At the ML-r2SCAN with HSE06 band edges level, AlN(0001) with a PdSn overlayer (remark: this method failed a lab check) shows an electron barrier height of 2.56 eV.
According to ML-r2SCAN with HSE06 band edges, 4H-SiC(0001) with a TaAl$_{3}$ overlayer (remark: this method failed a lab check) has an electron barrier height of 1.47 eV.